Machine-learning estimates, not calculations

Crystal & System & Theory & Migration energy [eV] \\
\hline
SiC & Cl_Si + V_Si complex in charge state -1, 3C & surrogate HSE06 & 4.93 \\